Formula & Symmetry & Case & Theory & Result \\
\hline
CaRaGe$_2$O$_6$ & C2/c, no. 15 & - & ML-r2SCAN shifted to the HSE06 gap & direct optical absorption coefficient α at λ = 589 nm 0.0 per μm \\
CrTaO$_5$ & C2/c, no. 15 & - & ML-r2SCAN+U and HSE06 & position of the strongest infrared absorption band 651 cm^-1 \\
6H-perovskite Ba$_3$LaRu$_2$O$_9$ & - & (10$\bar{1}$0) facet & ML-r²SCAN & occupied surface-state energy relative to the VBM 0.208 eV \\
LaRhN$_2$ & Amm2, no. 38 & - & ML-r²SCAN & optical absorption per unit volume of a small spherical particle in water between 400 and 700 nm 14.2 μm²/μm³ \\
cation-ordered rock-salt Li$_3$NbO$_4$ & - & - & ML-r²SCAN & cohesive energy E$_c$ 5.47 eV/atom \\
Sc$_2$AlCrS$_6$ & R3, no. 146 & - & ML-r²SCAN & m$_h$ (∥ ab) 1.41 m_e \\
Be(GaH$_4$)$_2$ & C2/c, no. 15 & - & ML-r2SCAN+rVV10 shifted to the HSE06 gap & zero-frequency electronic birefringence Δn(0) 0.047 \\
Sr$_2$CaURh$_2$O$_9$ & P$\bar{1}$, no. 2 & 300 K & ML-r²SCAN & lattice thermal conductivity κ$_L$ 3.9 W/m-K \\
Lu$_3$MgMn$_2$Ga$_6$ & P2, no. 3 & - & ML-r²SCAN & interband part of Im ε(ω) at a photon energy of 5 eV 8.37 \\
Nb$_5$Rh$_4$Ir & P4/mmm, no. 123 & - & ML-r²SCAN & intensity reflection coefficient at 633 nm 59.3 % \\
MgHfTeO$_6$ & P$\bar{3}$1c, no. 163 & - & ML-r²SCAN & hole eff. mass (c direction) 2.00 m_e \\
Ba$_2$Y$_2$S$_5$ & Pbam, no. 55 & - & ML-r2SCAN+rVV10 & elastic tensor component C$_{44}$ 30.1 GPa \\
Ba3Sr4O7 & Immm & - & ML-r2SCAN+rVV10 & energy difference between the first and second conduction bands 0.19 eV \\
Ir$_3$O$_4$ & P2$_1$/c, no. 14 & - & ML-r²SCAN & absolute DOS spin polarization at E$_F$ 2.1 % \\
Ba$_2$AlTaO$_6$ & R$\bar{3}$m, no. 166 & - & ML-r²SCAN & lattice contribution to the permittivity ε$_{latt}$ 18.7 \\
Mn$_2$ScSb$_3$ & C2/m, no. 12 & - & ML-r²SCAN & degree of spin polarization of the current 55 % \\